## PdTa$_4$ (#12)
ML-r²SCAN results
K$_0$: 210 GPa

## Cu3VSe4 (P-43m), I on Se's site
ML-r²SCAN with HSE06 band edges results
remark: further charges may be stable
trap level E$_t$ − E$_v$ (0/-1): 1.3 eV

## C$_7$H$_6$Cl$_2$OS (#8), N substitutional on O (NO), in the growth that favours it most
ML-r²SCAN with HSE06 band edges results
remark: further charges may be stable
formation energy with the Fermi level at midgap: 1.8 eV

## monolayer MoTe2 on Zn(0001)
ML-r²SCAN+rVV10 results
unrelaxed work of adhesion: 0.5 J m-2